Neural-network predictions for known or invented materials (not calculations).

Calculations on a neutral Mg vacancy in Y2MgGeC (space group P4/mmm) (Mg-rich) with ML-r²SCAN yield an E_f (unrelaxed) of 3.11 eV.
Calculations on a neutral Co vacancy in Ca5Co2 (space group C2/c) (Co-rich) with ML-r²SCAN yield an E_f (unrelaxed) of 0.68 eV.
Calculations on a neutral Mg vacancy in lithium magnesium hafnium selenide (Li2MgHfSe4) (space group P2/m, #10) (magnesium-rich environment) with ML-r²SCAN+rVV10 yield an E_f (unrelaxed) of 5.04 eV.
With ML-r²SCAN, we obtain for a neutral Bi vacancy in Sr2Bi2Y2OF2 (space group I4/mmm, #139) (bismuth-rich environment) an E_f (unrelaxed) of 3.19 eV.
Calculations on a neutral Ca vacancy in Ca3Si2O7 (space group Fmm2) (Ca-rich) with ML-r²SCAN yield an E_f (unrelaxed) of 11.1 eV.
Calculations on a neutral Al vacancy in AlPSe4 (space group I-4, #82) (aluminum-rich environment) with ML-r²SCAN+rVV10 yield an E_f (unrelaxed) of 5.11 eV.
Calculations on a neutral Al vacancy in aluminum copper silicide (AlCu2Si2) (space group I4/mmm, #139) (aluminum-rich environment) with ML-r²SCAN yield an E_f (unrelaxed) of 1.54 eV.
With ML-r²SCAN, we obtain for a neutral B vacancy in Al7BN8 (space group Cm) (B-rich) an E_f (unrelaxed) of 8.8 eV.
Calculations on a neutral Se vacancy in Ag2MgSiSeTe3 (space group Cm) (Se-rich) with ML-r²SCAN yield an E_f (unrelaxed) of 3.37 eV.
Calculations on a neutral O vacancy in titanium nickel oxide (Ti4Ni2O) (space group Fd-3m, #227) (oxygen-rich environment) with ML-r²SCAN yield an E_f (unrelaxed) of 6.3 eV.
With ML-r²SCAN, we obtain for a neutral As vacancy in Sr2Si2As3 (space group C2/m, #12) (arsenic-rich environment) an E_f (unrelaxed) of 2.88 eV.
Calculations on a neutral Pd vacancy in ZrMo2Pd4Pb (space group P-4m2) (Pd-rich) with ML-r²SCAN yield an E_f (unrelaxed) of 1.88 eV.